Approximate values: calculated results with some random noise added.

Using approximate DFT (r2SCAN), we find that the migration barrier in all three dimensions for interstitial helium diffusion in cubic Ni (#225, fcc) is about 0.2 eV.
This section concerns a Ni(110)/hexagonal CdS(11-20) Schottky contact (remark: this method failed a lab check: a barrier's change between two metals on one substrate), whose barrier height Φ_Bp in approximate r²SCAN+rVV10 with HSE06 band edges is about 2.5 eV.
For interstitial sulfur diffusion in orthorhombic YF3 (#62, orthorhombic, 2+ charge state), approximate hybrid DFT (HSE06) gives the ΔE_m ([0 1 0] direction) as 0.8 eV.
Density functional theory with approximate r²SCAN+rVV10 with HSE06 band edges puts the barrier height Φ_Bn for a MoB(001)/Cu2CdSnTe4(001) Schottky contact (remark: this method failed a lab check: a barrier's change between two metals on one substrate) at about 0.7 eV.
The short answer is that the approximate hybrid DFT (HSE06) change in band lineup (Si minus Si0.75Ge0.25) for substitutional Sn on Ge or Si sites at the Si/Si0.75Ge0.25(001) heterointerface (1.66 × 10¹⁴ atoms per square centimeter) (remark: the alloy is an ordered stand-in) is 0.0 eV.
In the case of interstitial silicon diffusion in cubic ZnSe (#216, zinc-blende, 2+ charge state), the migration barrier in all three dimensions from approximate hybrid DFT (HSE06) is about 0.52 eV.
With exchange and correlation described by approximate DFT (r2SCAN), the upper bound on the 3D migration barrier for interstitial arsenic diffusion in hexagonal ZnO (#186, wurtzite, 3+ charge state) (remark: In r2SCAN a form with the displaced host atom further from the guest, or the host further rearranged, lies up to 0.4 eV below the lowest compact form) is about 0.85 eV.
Modelling molybdenum substituting for indium adjacent to nitrogen substituting for oxygen in bixbyite In2O3 (remark: the host may rearrange around Mo_In–N_O(+7); Mo_In–N_O(+7) may not be converged) with approximate DFT (r2SCAN), one finds that the metastable transition level (+7/+6) above E_v is about -0.81 eV.
For a substitutional C impurity (Ge or Si site) at the Si0.75Ge0.25-on-Si(001) interface (1.69 × 10¹⁴ atoms per square centimeter) (remark: the alloy is an ordered stand-in), the segregation energy from bulk Si at the approximate DFT (r2SCAN) level of theory is -0.1 eV.
The short answer is that the approximate LDA (Quantum ESPRESSO, on a learned potential's structure) segregation energy per point defect for the P-doped Rh Σ27(115) grain boundary (interstitial site 1) is -1.58 eV.
According to approximate hybrid DFT (HSE06), the transition level (0/−2) below E_c for boron substituting for magnesium adjacent to interstitial hydrogen in cubic MgO (#225) (remark: at or just beyond a band edge in HSE06) equals about -0.18 eV.
